Estimates from a network trained on simulations for real and hypothetical materials (not first-principles results):

| Crystal | Method | Electron barrier height [eV] |
|---|---|---|
| Rh(111)–LiYF4(101) interface | ML-r²SCAN+rVV10 with HSE06 band edges | 4.65 |
| Sn(100)–NaCl(001) interface | ML-r²SCAN+rVV10 with HSE06 band edges | 3.13 |
| Ta(110)–4H-structured SiC(10−10) interface | ML-r²SCAN+rVV10 with HSE06 band edges | 1.42 |
| CuPd(110)–MgGa2O4(001) interface | ML-r²SCAN+rVV10 with HSE06 band edges | 1.87 |
| Hf(0001)–bixbyite-structured In2O3(110) interface | ML-r²SCAN+rVV10 with HSE06 band edges | -0.54 |
| Mo(110)–CaSnO3(001) interface | ML-r²SCAN+rVV10 with HSE06 band edges | 0.17 |
| Sc(0001)–AlPO4(10−12) interface | ML-r²SCAN+rVV10 with HSE06 band edges | 2.29 |
| CuZn(110)–NaCl(001) interface | ML-r²SCAN+rVV10 with HSE06 band edges | 3.44 |